{"formula": "Mg₃Mn₅Zn₃Ni₄O₂₀", "sg": "R3m, #160", "xc": "ML-r2SCANh", "ΔEf [eV per atom]": -1.97}